Approximate values: calculated results with some random noise added.

The approximate r2SCAN unrelaxed work of separation for Be3Ir on amorphous SiO2 (remark: a learned potential made the glass) is about 2.45 J/m².
The predicted partition energy (inside Ge less inside Si) for a substitutional Tl impurity (Ge or Si site) at the Ge-on-Si(110) interface (impurity sheet density 1.59×10¹⁴ cm⁻²), using approximate HSE06, is -0.4 eV.
At the approximate r2SCAN level, the energy relative to the main interface site (in place of As, in the third atomic layer of In0.5Ga0.5As) for interfacial As-site O in the In0.5Al0.5As/In0.5Ga0.5As(001) heterostructure (impurity sheet density 1.44×10¹⁴ cm⁻²) is 1.0 eV.
With approximate HSE06+SOC, the electron barrier from the first layer into the second for the junction between InxGa1−xP (x = 0.5) and AlAs, strained to In0.5Ga0.5P (001) is -0.3 eV.
Going by approximate r²SCAN+rVV10 with HSE06 band edges, the valence offset (film less substrate) for Ga2AsP(100) (P-4m2) [zincblende (110)]/ThCl4(100) (I41/amd) should be about 2.79 eV.
If approximate r2SCAN is used for the titanium-silicon pair (Ti_Hf–Si_Hf) in hafnium dioxide (No. 29), the resulting transition level above valence band (-2/-3) is 4.7 eV.
The short answer is that the approximate r²SCAN+rVV10 with HSE06 band edges valence offset (film less substrate) for Ge2Sb2Te5(0001) (P-3m1)/ZrS3(001) (P21/m) is about 1.87 eV.
For a system consisting of the tungsten-chlorine pair (W_Mo–Cl_S) in 2H-molybdenum(IV) sulfide, the approximate r2SCAN binding energy (positive if they attract) (Cl_S(0) + W_Mo(0) → Cl_S–W_Mo(0)) is about -0.37 eV.
[approximate r²SCAN (Ansatz, relaxing)] The segregation energy per defect for a (10-11) grain boundary in Ru with its roomy atom taken out, in a 2-fold cell is 0.14 eV.
Q: What is the approximate HSE06 energy relative to the main interface site (as an interstitial, in the interior of InP) for F as an interstitial at the interface of In0.5Ga0.5As on InP(001) (1.43×10¹⁴ per cm²)? A: 0.20 eV.
Density functional theory with approximate r2SCAN puts the segregation energy per defect for the Mo Σ5(310) grain boundary with substitutional B at the tight site at about -4.37 eV.
Based on approximate r2SCAN, the segregation energy per defect for the Si-doped Ir Σ3(111) GB (substitution at the open site, 3-fold cell) is estimated at about -0.2 eV.
What does approximate HSE06 give for the binding energy (positive if they attract) (between neutral defects) of P on Si's site next to interstitial H in zinc-blende SiGe (F-43m, an ordered alloy) (remark: P_Si(+1) can rearrange into a lower defect)? about 0.9 eV.
The approximate HSE06 prediction for the metastable transition level below conduction band (+1/0) of the tungsten-carbon pair (W_Hf–C_O) in ordered Hf0.5Zr0.5O2 (No. 7, compositionally ordered alloy) is 3.16 eV.
Approximate HSE06 puts the binding energy (positive if they attract) (Fermi level at the conduction band's bottom) for O on S's site next to a vacancy of W in 2H-WS2 (P63/mmc) (remark: O_S–v_W(-3) may not be converged; v_W(-3) may not be converged) at about 0.19 eV.
Applied to the Ru (11-22) grain boundary with S at interstitial site 1, approximate LDA (VASP, on a learned potential's structure, mesh ang: 32) gives the segregation energy per defect as -0.77 eV.
For the segregation energy (from the interior of In0.5Ga0.5P) of zinc incorporated on aluminum, gallium or indium sites at the interface between In0.5Al0.5P and the In0.5Ga0.5P(001) substrate (impurity sheet density 1.55×10¹⁴ cm⁻²), approximate r2SCAN yields about 0.00 eV.
Here the transition level below conduction band (-2/-3) for the vacancy-fluorine pair (V_Si–F_O) in sinoite (disilicon dinitride oxide) (remark: F_O–v_Si(-3) may not be converged) is given by approximate HSE06 as about 2.9 eV.
